Estimates, from a fitted model

Columns: ML-estimated band gap [electron-volts]; ML-estimated elastic modulus E [GPa]; ML-estimated thermal conductivity [W/m·K]
B0.4Bi0.6SeI = 1.42 23.5 0.57
ZrH2MoS6 = 1.77 28.9 1.94
BeCu2GeSe4 [I-4, tetragonal] = 1.65 87 3.50
C6H4HgI1.2Br0.8N3 = 2.93 13.9 1.42
Mg0.98Zn0.02Al2S4 = 4.25 94 2.51
LiTe0.98Se0.02S2 = 1.59 32.0 1.55
Cu0.13Ag0.87I = 2.73 18.9 0.234
Rb3YS3 = 3.22 28.5 1.10
Ca4V2(Se2O7)3 [Fdd2] = 3.01 65 1.54
SrTiSeO2 = 1.18 123 2.38
Cd0.196Ca0.004In2.4Ag0.4Te4 = 0.70 35.5 0.96
AgBS4Cl4O12 = 2.69 19.7 1.42
CuAs0.2P0.8N2 = 3.24 238 5.2
SmP3.9Ta0.1HO12 = 6.45 67 2.33
Co1.84Fe0.16O3 = 1.26 224 10.3
BiN = 0.41 125 9.3